| Crystal | Symmetry | System | Method | Median mean free path of heat-carrying phonons [nm] |
|---|---|---|---|---|
| Ba12Ca8La5Sb5O40 | No. 44 | at 300 kelvin | ML-r²SCAN | 6 |
| BaNiOTe | No. 62 | at 300 kelvin | ML-r²SCAN+rVV10 | 16 |
| BaGa4As4S | No. 160 | at 300 kelvin | ML-r²SCAN | 31 |
| TbRhO3 | P63cm | at 300 K | ML-r²SCAN | 107 |
| AlWO4 | Cmmm | at 300 K | ML-r²SCAN+U | 51 |
| Si15B14Sb7As18 | No. 2 | at 300 kelvin | ML-r²SCAN | 277 |
| Rb2AgTaTe4 | Fddd | at 300 K | ML-r²SCAN+rVV10 | 8 |
| La2YTiO6 | No. 14 | at 300 kelvin | ML-r²SCAN | 35 |